Compound & Symmetry & System & Functional & Remark & Result \\
\hline
In(101)/ZnTiO$_{3}$(0001) (ilmenite type) & - & - & ML-r2SCAN+rVV10 with HSE06 band edges & - & electron injection barrier 1.57 eV \\
Ba$_{2}$P$_{2}$Sn & P2$_{1}$/c & - & ML-r2SCAN meta-GGA & - & formation enthalpy -1.02 eV atom⁻¹ \\
Hf3Ti4MoN6 & C2/m & - & ML-r2SCAN meta-GGA & - & formation enthalpy -1.67 eV atom⁻¹ \\
ScAsS3 & Pnma & Ge on As's site & ML-HSE06 hybrid DFT & further charges may be stable & (0/-1) acceptor level above the valence band 0.56 eV \\
hexagonal Co(10-10) on monoclinic SrBi$_{2}$O$_{4}$(100) & - & - & ML-r2SCAN+rVV10 with HSE06 band edges & this method failed a lab check & electron injection barrier 0.93 eV \\
HgC$_{4}$N$_{2}$H$_{4}$Br$_{2}$ & C2/m & - & ML-r2SCAN+rVV10 & - & effective mass of electrons 1.87 m₀ \\
BaO$_{4}$ScY & P2$_{1}$/m & oxygen vacancy hopping, ion charge: -2, path: the easiest & ML-r2SCAN on a learned potential's paths & - & E$_{mig}$ 0.52 eV \\
bilayer TaAs$_{2}$ & - & - & ML-r2SCAN+rVV10 & this method failed a lab check & work of separation W$_{sep}$ 0.429 J/m2 \\